| Compound | Space group | System | Functional | Remark | Result |
|---|---|---|---|---|---|
| V12B3Mo5Au | I4/mcm, #140 | - | ML-DFT-r2SCAN | - | intrinsic resistivity at 300 K 62 μΩ cm |
| Ra3SbN | P63/mmc | Ra vacancy, in the growth that favours it most | ML-r²SCAN+rVV10 with HSE06 band edges | further charges may be stable | energy of defect formation with the Fermi level at the gap centre 1.49 eV |